Surrogate-model predictions

compound & method & remark & result \\
\hline
Imm2 Cu2GeTe3(010) on R-3c TeO3(11-20) & surrogate r2SCAN+rVV10 & this method failed a lab check: work of separation & separation work 1.29 J/m^2 \\
LaSe (100) (Fm-3m)/Li$_2$ZrF$_6$ (10-10) (P-31m) interface & surrogate r2SCAN+rVV10 & this method failed a lab check: work of separation & separation work 0.37 J/m^2 \\
Ti$_3$AlC$_2$ (0001) (P6$_3$/mmc)/SrZn$_2$P$_2$ (10-11) (P-3m1) interface & surrogate r2SCAN+rVV10 & this method failed a lab check: work of separation & separation work 2.21 J/m^2 \\
Re (10-10) (P6$_3$/mmc)/Ti$_5$Te$_4$ (110) (I4/m) interface & surrogate r2SCAN+rVV10 & - & separation work 2.03 J/m^2 \\
HfSi (210) (Pnma)/In$_2$O$_3$ (100) (Ia-3) interface & surrogate r2SCAN+rVV10 & this method failed a lab check: work of separation & separation work 2.25 J/m^2 \\
TiGe$_2$ (010) (Fddd)/ScNiBi (110) (F-43m) interface & surrogate r2SCAN+rVV10 & this method failed a lab check: work of separation & separation work 2.03 J/m^2 \\
MgF$_2$ (110) (P4$_2$/mnm)/Ba$_3$V$_2$O$_8$ (0001) (R-3m) interface & surrogate r2SCAN+rVV10 & - & separation work 0.36 J/m^2 \\
Cmcm CaTi2O4(010) on P4/mmm CuAu(110) & surrogate r2SCAN+rVV10 & - & separation work 2.06 J/m^2 \\
BaNbO$_3$ (110) (Pm-3m)/BaTiO$_3$ (110) (P4mm) interface & surrogate r2SCAN+rVV10 & this method failed a lab check: work of separation & separation work 3.33 J/m^2 \\
MgS (100) (Fm-3m)/Rb$_2$Se (110) (Fm-3m) interface & surrogate r2SCAN+rVV10 & - & separation work 0.37 J/m^2 \\
ErAuSn (110) (F-43m)/BeS (110) (F-43m) interface & surrogate r2SCAN+rVV10 & - & separation work 1.11 J/m^2 \\
CuPd (110)/Nb$_2$O$_5$ (110) interface & surrogate r2SCAN+rVV10 & this method failed a lab check: a work of adhesion's change between two substrates & ideal work of separation (W$_{sep}$) 1.13 J/m^2 \\